ML estimates for materials that may not exist:

1. ordered Mg0.5Cd0.25Zn0.25Te (#111): ML-r²SCAN+rVV10 hole mass 0.74 m_e
2. PtSbPS4 (#12), Vac_Sb center: ML-r²SCAN+rVV10 with HSE06 band edges (remark: further charges may be stable) transition level above valence band (0/-1) 0.28 eV
3. ordered Rb1.5Li0.5ThS3 (#12): ML-r²SCAN+rVV10 predicted band gap 3.07 eV
4. InCu2TaS4 (P21/c): ML-r²SCAN+rVV10 energy of formation -0.70 eV/atom
5. La12Te7SeN4O4 (#1), neutral Vac_O center, in the oxygen-rich limit: ML-DFT (r2SCAN) defect formation energy 6.53 eV
6. BaCa5Ge3WO15(010) surface (#19), from the bulk band edges: ML-hybrid DFT (HSE06) ionization energy 7.04 eV
7. amorphous Si58B18Nb16Zr8 oxide: ML-r²SCAN+rVV10 (remark: a learned potential made the glass) Young's modulus 54 GPa
8. PbSb2O6 (#12): ML-hybrid DFT (HSE06) electronic permittivity 4.00
9. crystalline Mo3HfN4 on amorphous Al2O3: ML-DFT (r2SCAN) (remark: a learned potential made the glass; this method failed a lab check) effective work function 3.45 eV
10. PtPd3 (Pm-3m), Pd and Pt on each other's sites, charge: 0: ML-DFT (r2SCAN) energy to exchange two nearby atoms 0.18 eV
11. AlAs0.375Sb0.625/In0.8125Ga0.1875As0.3125P0.6875 on InP(110): ML-HSE06 + spin-orbit coupling (remark: this method failed a lab check) hole barrier from the first layer into the second 0.43 eV
12. niobium monoxide (100)/copper(I) sulfide (101): ML-r²SCAN+rVV10 with HSE06 band edges (remark: this method failed a lab check) electron barrier 0.54 eV
13. CdSiP2 (I-42d), Hf on Si's site: ML-DD-RSH-CAM (remark: further charges may be stable) transition level above valence band (0/-1) 2.09 eV
14. bilayer TaS2Cl: ML-r²SCAN+rVV10 (remark: this method failed a lab check) work of separation 0.248 J/m²
15. Ba2MnTe3 (#63): ML-r²SCAN+rVV10 predicted band gap 1.54 eV
16. Sn(100) on TiB(101) (FeB structure): ML-r²SCAN+rVV10 (remark: this method failed a lab check) work of separation 2.28 J/m²